ML estimates for materials that may not exist (not first-principles results):

[ML-r²SCAN+rVV10 with HSE06 band edges] tetragonal Zr₅Te₄(100) contact on tetragonal ZrO₂(100), fit 3 (remark: this method failed a lab check): electron barrier = 0.94 eV
[ML-r²SCAN+rVV10 with HSE06 band edges] monoclinic CuAl(101̄) contact on trigonal La₂O₃(0001), fit 3 (remark: this method failed a lab check): electron barrier = 1.49 eV
[ML-r²SCAN+rVV10 with HSE06 band edges] Pm-3m PrMg(100) on P63/mmc YCuO2(10-10), fit 2 (remark: this method failed a lab check; 4f levels left out): electron barrier = 1.09 eV
[ML-r²SCAN+rVV10 with HSE06 band edges] P63/mmc Re(10-10) on Fm-3m HfO2(110), fit 4 (remark: this method failed a lab check): electron barrier = 1.81 eV
[ML-r²SCAN+rVV10 with HSE06 band edges] orthorhombic NbB(001) contact on tetragonal Ba₂ZnN₂(001) (remark: this method failed a lab check): electron barrier = 0.10 eV
[ML-r²SCAN+rVV10 with HSE06 band edges] tetragonal Hf₂Si(101) contact on zinc-blende AlSb(110) (remark: this method failed a lab check): electron barrier = 0.95 eV
[ML-r²SCAN+rVV10 with HSE06 band edges] hexagonal PtSn(101̄0) contact on trigonal MgO₂H₂(0001) (remark: this method failed a lab check): electron barrier = 4.49 eV
[ML-r²SCAN+rVV10 with HSE06 band edges] I4/mmm In(101) on Ibam SiSe2(110) (remark: this method failed a lab check): electron barrier = 0.37 eV
[ML-r²SCAN+rVV10 with HSE06 band edges] C2/m NbTe2(20-1) on R-3c TeO3(0001) (remark: this method failed a lab check): electron barrier = -0.20 eV
[ML-r²SCAN+rVV10 with HSE06 band edges] tetragonal W₅Si₃(100) contact on cubic SrO(100) (remark: this method failed a lab check): electron barrier = 1.47 eV
[ML-r²SCAN+rVV10 with HSE06 band edges] monoclinic Ni₅Ge₃(100) contact on rhombohedral MoS₂(0001) (remark: this method failed a lab check): electron barrier = 0.59 eV
[ML-r²SCAN+rVV10 with HSE06 band edges] Pm-3m TmTl(100) on C2/c Nb2O5(100) (remark: this method failed a lab check; 4f levels left out): electron barrier = 0.27 eV
[ML-r²SCAN+rVV10 with HSE06 band edges] hexagonal Co(0001) contact on scheelite CaWO₄(112) (remark: this method failed a lab check): electron barrier = 1.25 eV
[ML-r²SCAN+rVV10 with HSE06 band edges] R-3m Sb(0001) on Pnnm InS(010) (remark: this method failed a lab check): electron barrier = 0.48 eV
[ML-r²SCAN+rVV10 with HSE06 band edges] tetragonal Mo₅Si₃(100) contact on rock-salt NaH(100) (remark: this method failed a lab check): electron barrier = 1.57 eV
[ML-r²SCAN+rVV10 with HSE06 band edges] hexagonal ZrB₂(112̄0) contact on tetragonal AlInAs₂(100) [zincblende (110)] (remark: this method failed a lab check): electron barrier = 0.52 eV